Surrogate-model predictions

estimated DFT-HSE06 predicts that Ca_Hf–F_i in HfO2 in Pca21 has a binding energy E_b (Fermi level in the middle of the gap, > 0 is attractive) of 0.23 eV.